Machine-learning estimates, not calculations

| crystal | case | functional | remark | result |
|---|---|---|---|---|
| m-HfO2 | extra O atom between lattice sites paired with one Mn atom in an interstitial position at nearest-neighbour distance | ML-predicted HSE06 | shallow levels aren't counted | +1/0 charge-state transition energy above the VBM 2.43 eV |
| 4H-SiC | complex of a Si atom occupying a C site and a vacant C site | ML-estimated HSE06 | shallow levels aren't counted | transition level above valence band (-1/-2) 2.74 eV |
| 2H-AlN | complex of substitutional Ga on the N sublattice and O replacing a N atom | ML-estimated HSE06 | shallow levels aren't counted | transition level above valence band (0/-1) 3.93 eV |
| wurtzite GaN | nearest-neighbour configuration of one Lu atom in place of a host Ga atom and a single Mn atom replacing Ga | estimated HSE06 | shallow levels aren't counted | thermodynamic +2/+1 level above the valence band 0.39 eV |
| SiGe, ordered as zinc blende (the real alloy is random) | B substituting for Si as a nearest neighbour of an interstitial Be atom | surrogate HSE06 | shallow levels aren't counted | ε(+1/-1) referenced to the valence band edge 0.72 eV |
| monoclinic ZrO2 | C at a site normally held by Zr paired with Se at a site normally held by O at nearest-neighbour distance | ML-predicted HSE06 | shallow levels aren't counted | 0/-2 level, VBM-referenced 4.26 eV |
| alpha-Al2O3 | Ga in place of one Al atom paired with N on the O site | estimated HSE06 | shallow levels aren't counted | energy of the +3/+1 transition above the valence band top 1.05 eV |
| silicon | F_i interstitial beside Ag in place of one Si atom | ML-HSE06 | shallow levels aren't counted | ε(+1/0) referenced to the valence band edge 0.44 eV |
| cubic BN | silicon substituting for boron next to a chlorine atom at an interstitial site | ML-estimated HSE06 | shallow levels aren't counted | thermodynamic +2/+1 level above the valence band 2.71 eV |